A fitted model's guesses for materials that may not exist (not first-principles results).

[ML-r2SCAN with HSE06 band edges] Cs3 Rb1 Sn2 Zn2 (Pm, no. 6), vacant Rb site (remark: further charges may be stable): transition level above valence band (+1/0) = 0.08 eV
[ML-r2SCAN+rVV10] Ti2GaC (10-10)/Mg2NF (001) (remark: this method failed a lab check): work of separation = 1.10 J/m²
[ML-r²SCAN] Na3 Np1 S4(10-1) surface (P2/c, no. 13): ionization energy = 5.04 eV
[ML-r2SCAN with HSE06 band edges] Hf1 Na4 O4 (P-1, no. 2), Na-site Fe (remark: further charges may be stable): transition level above valence band (+1/0) = 3.93 eV
[an ML model of a dielectric-dependent hybrid+SOC] AgNbO3/PbHf0.25Zr0.75O3 heterojunction, (001) orientation, at the in-plane lattice constant of BaHf0.5Sn0.5O3 (remark: this method failed a lab check): hole barrier from the first layer into the second = -0.03 eV
[ML-HSE] Cr1 F1 O4 Sn3 (P-43m, no. 215): electronic permittivity = 4.69
[ML-r²SCAN] Al2 Er1 Nd1 O6(11-20) surface (R32, no. 155): surface energy = 1.68 J/m²
[ML-r2SCAN+rVV10] C11H13N3O8 (P-1): predicted band gap = 2.75 eV
[ML-r2SCAN with HSE06's shift] Ga0.52Hf0.48O1.74 glass (remark: a learned potential made the glass; this method failed a lab check): predicted Tauc gap = 4.76 eV
[an ML model of the study of a defect (r2SCAN+rVV10, against HSE06's band edges)] Cd3 Mg1 Te4 (P-43m, no. 215), H in an interstitial position (remark: further charges may be stable): defect's formation energy in mid-gap, under the growth that favours it = 2.05 eV
[ML-HSE06+SOC] CdS0.375Se0.5625Te0.0625/Hg0.4375Cd0.125Mg0.4375Se heterojunction, (110) orientation, at the in-plane lattice constant of ZnTe (remark: this method failed a lab check): electron barrier from the first layer into the second = -0.12 eV
[ML-HSE] As2 Co1 Cr2 O10 (Fddd, no. 70): predicted band gap = 1.30 eV